Compound  Space group  System  Functional  Remark  Result
Zn₄As₂Se(110) surface  P4/mmm, #123  -  ML-r2SCAN+rVV10  -  surface formation energy 0.51 J m-2
Si₀.₅₆B₀.₂Zr₀.₁₃P₀.₁₁O₁.₉₅₅ glass  -  -  ML-r2SCAN+rVV10  a learned potential made the glass  per-atom formation energy -2.89 eV atom⁻¹
monolayer PbI2 on VS2  -  -  ML-r2SCAN+rVV10 with HSE06 band edges  this method failed a lab check  n-type barrier height 1.37 eV
In0.3125Al0.3125Ga0.375N/Al0.875Ga0.125N on AlN(0001)  -  -  ML-HSE06 with spin–orbit coupling  this method failed a lab check  conduction band offset (Al₀.₈₇₅Ga₀.₁₂₅N relative to In₀.₃₁₂₅Al₀.₃₁₂₅Ga₀.₃₇₅N) 1.72 eV
Ba0.5Sr0.5HfO3/KTaO3 on BaSnO3(001)  -  -  an ML model of a dielectric-dependent hybrid with spin–orbit coupling  this method failed a lab check  conduction band offset (KTaO₃ relative to Ba₀.₅Sr₀.₅HfO₃) -2.04 eV
MgAs₄  P2₁/c, #14  -  ML-r2SCAN and r2SCAN+rVV10  -  ε∞ 11.3
TaIr₃/InGaP₂(110) Schottky junction  -  -  ML-r2SCAN with HSE06 band edges  this method failed a lab check  n-type barrier height 0.73 eV
SiGe (Ge content 65.625%)/InGaP (In content 56.25%) heterojunction, (001) orientation, at the in-plane lattice constant of Si₀.₆₂₅Ge₀.₃₇₅  -  -  ML-HSE06 with spin–orbit coupling  this method failed a lab check  valence band offset (Si₀.₃₄₃₇₅Ge₀.₆₅₆₂₅ relative to In₀.₅₆₂₅Ga₀.₄₃₇₅P) 0.60 eV
KBaP₃O₉·3H₂O  P1̄, #2  -  ML-r2SCAN  -  hole eff. mass 23.6 m0
SnIn₂SrO₆(101̄4) surface  R3, #146  -  ML-r2SCAN  -  surface formation energy 1.15 J m-2
Bi₄Ba₃  Fdd2, #43  -  ML-r2SCAN and r2SCAN+rVV10  -  static dielectric constant 21.5
Sn impurity in Ag at T = 450 K  -  -  ML-r2SCAN  -  grain-boundary segregation free energy ΔG_seg -0.16 eV
HfMoMn4  P63mc  -  ML-PBEsol  -  B0 248 GPa
amorphous Ge22Sb28Te32S18  -  -  ML-r2SCAN with HSE06's shift  a learned potential made the glass; this method failed a lab check  estimated Tauc gap 0.59 eV
magnesium titanium trioxide  R3̄c, #167  -  ML-r2SCAN  -  B0 202 GPa
AlGaCoGe₃Au₄  C2, #5  -  ML-r2SCAN  -  B0 105 GPa
amorphous C46H20Zn34 at 2.115 g/cm³  -  -  ML-r2SCAN+rVV10  a learned potential made the glass  per-atom formation energy 0.24 eV atom⁻¹
Ni₃Co₃BeSc₃O₂  P4/mmm, #123  -  ML-PBEsol  -  B0 176 GPa
Au₀.₂₃B₀.₁₄S₀.₆₃ glass  -  -  ML-r2SCAN with HSE06's shift  a learned potential made the glass; this method failed a lab check  estimated Tauc gap 1.70 eV
Sn₂Zn₂B₄As₇P  I4̄2d, #122  neutral V_{As}, μ_As at the As-rich limit  ML-r2SCAN  -  energy of formation 2.61 eV
Au₂ZnF₈  P2₁/c, #14  V_{F}  ML-r2SCAN with HSE06 band edges  further charges may be stable  (+/0) thermodynamic transition level above the valence band edge 1.44 eV
BaHf4Mg6SbF20  I23  -  ML-r2SCAN  -  shear elastic modulus 30.4 GPa
ordered CdTe₀.₈S₀.₂(100) surface  Imm2, #44  from the bulk band edges  ML-HSE06  -  E_vac − E_VBM 5.77 eV
boron magnesium silicon oxynitride glass (Mg/(B+Mg+Si) = 0.19, Si/(B+Mg+Si) = 0.07, N/(N+O) = 0.5)  -  -  ML-r2SCAN+rVV10  a learned potential made the glass  E-modulus 95 GPa
Hf3Se2S4  Cmmm  -  ML-r2SCAN  -  hole eff. mass 0.56 m0
CuZn(110) on LiF(110)  -  -  ML-r2SCAN+rVV10 with HSE06 band edges  -  n-type barrier height 5.93 eV
bilayer Sr2I5  -  -  ML-r2SCAN+rVV10  this method failed a lab check  ideal work of separation 0.232 J m-2
NiAs/AlN(0001̄) Schottky junction  -  -  ML-r2SCAN with HSE06 band edges  this method failed a lab check  n-type barrier height 3.08 eV
N in Co at 600 K  -  -  ML-r2SCAN  -  grain-boundary segregation free energy ΔG_seg -0.63 eV
Fe₈MgThB₂  P6/mmm, #191  -  ML-r2SCAN  -  estimated VBM–CBM gap 0.00 eV
GaBa  I4̄, #82  neutral V_{Ba}, μ_Ba at the Ba-rich limit  ML-r2SCAN  -  energy of formation 1.76 eV
In₀.₁₂₅Al₀.₂₅Ga₀.₆₂₅As/In₀.₃₁₂₅Al₀.₆₈₇₅As₀.₃₁₂₅P₀.₆₈₇₅ heterojunction, (001) orientation, at the in-plane lattice constant of AlAs  -  -  ML-HSE06 with spin–orbit coupling  this method failed a lab check  conduction band offset (In₀.₃₁₂₅Al₀.₆₈₇₅As₀.₃₁₂₅P₀.₆₈₇₅ relative to In₀.₁₂₅Al₀.₂₅Ga₀.₆₂₅As) 0.02 eV